amorphous Ge44Al30Cu26 oxide / ML-r²SCAN+rVV10 (remark: a learned potential made the glass) / density: 4.16 g cm⁻³
MgTeS4 (P21/c) / ML-r²SCAN / shear modulus G: 19.5 GPa
Ra2MoO5 (Pna21), at a temperature of 300 K / ML-r²SCAN / isotopically pure lattice thermal conductivity: 1.28 W m⁻¹ K⁻¹
Mg2GaAsN4 (Pmn21), N_As defect / ML-r²SCAN with HSE06 band edges (remark: further charges may be stable) / charge-state transition level (1+/0) referenced to the VBM: 1.37 eV
In(SeO3)F (P21/m) / ML-r²SCAN / electronic dielectric constant: 3.07
Rh4PtSb12 (Im-3) / ML-r²SCAN / enthalpy of formation: -0.40 eV/atom
LaFI2 (R3m) / ML-r²SCAN+rVV10 / hole effective mass mh*: 1.47 m₀
a-HfO2–Ni3Ta interface / ML-r²SCAN (remark: a learned potential made the glass; this method failed a lab check) / Φm,eff: 4.10 eV
Rb2BaFeCrO8 (R3m), O_i defect, at the defect's most favorable μ limit / ML-r²SCAN with HSE06 band edges (remark: further charges may be stable) / formation energy for EF in the middle of the band gap: 1.88 eV
La2Ni3 on an AlAs(110) substrate / ML-r²SCAN / γ_int: -1.14 J/m2
Sr3Y3Cr9Sb2O24 (P-1) / ML-r²SCAN+U and HSE06 / static dielectric constant: 17.3
Na2HgF6 (Pnnm) / ML-r²SCAN / conduction-band effective mass: 25.7 m₀
YTaO4 (Cmc21) / ML-r²SCAN / shear modulus G: 74 GPa
Cd3MgTe4 (P-43m), Cd vacancy, in the growth that favours it most / ML-r²SCAN+rVV10 with HSE06 band edges (remark: further charges may be stable) / formation energy for EF in the middle of the band gap: 1.30 eV
YZnGaFeSi2 (P4/nmm), (001) facet / ML-r²SCAN / work function: 4.22 eV
a-Al2O3-GeO2-CaO (37.7 mol% GeO2 and 17.4 mol% CaO, balance Al2O3) / ML-r²SCAN+rVV10 (remark: a learned potential made the glass) / energy of formation from the elements: -2.80 eV/atom
Cd0.625Mg0.375Se/In0.0625Al0.9375Sb on InP(001) / ML-HSE06+SOC (remark: this method failed a lab check) / conduction band lineup (In0.0625Al0.9375Sb measured from Cd0.625Mg0.375Se): 0.71 eV
La2Co4InAl3 (P-1) / ML-r²SCAN / plasma energy: 1.83 eV
TiCr2 on an O-terminated diamond(100) substrate / ML-r²SCAN with HSE06 band edges (remark: this method failed a lab check) / Ec − EF at the interface: 3.09 eV
Y2Hf3Si4 (Pnma) / ML-r²SCAN / enthalpy of formation: -0.86 eV/atom
Al0.125Ga0.875As0.375Sb0.625/Ge0.375Si0.625 heterostructure grown on GaP(001) / ML-HSE06+SOC (remark: this method failed a lab check) / valence band lineup (Al0.125Ga0.875As0.375Sb0.625 measured from Si0.625Ge0.375): 0.79 eV
ordered AlAs0.5P0.5 (R3m), at a temperature of 300 K / ML-r²SCAN / isotopically pure lattice thermal conductivity: 62 W m⁻¹ K⁻¹
Lu4GaSe3 (Pm-3m), (100) facet / ML-RPBE / E_ads(N) from RPBE: -0.30 eV
GaTaO3 (C2/m), (40-1) surface, from the bulk band edges / ML-HSE06 / ionization potential (IP): 6.24 eV
Y0.5Bi0.5InO3/Ba0.5Ca0.5SnO3 on Ca0.5Pb0.5Zr0.5Ge0.5O3(001) / an ML model of a dielectric-dependent hybrid+SOC (remark: this method failed a lab check) / conduction band lineup (Ba0.5Ca0.5SnO3 measured from Y0.5Bi0.5InO3): -1.65 eV
Rh4SiP8 (I41/a), (110) facet, from the bulk band edges / ML-HSE06 / ionization potential (IP): 5.53 eV
MgZnIn2 (R-3m) / ML-r²SCAN / plasma energy: 8.67 eV
I41/amd TbPO4(110) on P-3m1 Pr2O3(0001), fit 2 / ML-r²SCAN+rVV10 with HSE06 band edges (remark: 4f levels left out) / valence band lineup (TbPO4 measured from Pr2O3): -1.49 eV
ZnCr2SiO6 (R3) / ML-r²SCAN+U / conduction-band effective mass: 2.8 m₀
ZrSiO4 (P3121), Zr_Si + Si_Zr antisite pair, charge: 0 / ML-r²SCAN / energy cost of swapping two nearby atoms: 2.87 eV
(NO2)W2F13 (P-1) / ML-r²SCAN / electronic dielectric constant: 2.21
AlAs/AlSb0.8125As0.1875 heterostructure grown on GaSb(001) / ML-HSE06+SOC (remark: this method failed a lab check) / conduction band lineup (AlAs0.1875Sb0.8125 measured from AlAs): 0.56 eV